Properties predicted by machine learning for possibly hypothetical materials (not simulated directly).

1. Nb6Ga2N in P4/mmm: ML-r²SCAN Young's modulus E 182 GPa
2. K6H2ClF3 in P-31m: ML-r²SCAN Young's modulus E 32.7 GPa
3. Y9Hf9Ni3Ge2N15 in Pm: ML-r²SCAN Young's modulus E 284 GPa
4. LiCaLu4Mn6O16 in C2221: ML-r²SCAN Young's modulus E 185 GPa
5. Cs2AgNiO4 in Cmc21: ML-r²SCAN+U Young's modulus E 28.0 GPa
6. ScMgZn in I4mm: ML-r²SCAN Young's modulus E 92 GPa
7. FeTiSnO6 in P21/c: ML-r²SCAN+U Young's modulus E 230 GPa
8. Ca4BeSnP2PdPt in P-1: ML-r²SCAN+rVV10 Young's modulus E 90 GPa
9. Rb2Si2Se5 in C2/c: ML-r²SCAN+rVV10 Young's modulus E 20.0 GPa
10. Sr2Ru2GeIn in P4mm: ML-r²SCAN Young's modulus E 70 GPa
11. YAl3N4 in Cm: ML-r²SCAN+rVV10 Young's modulus E 165 GPa
12. Mg8Cd16Zn7FeTe32 in I-4: ML-r²SCAN+rVV10 Young's modulus E 40.5 GPa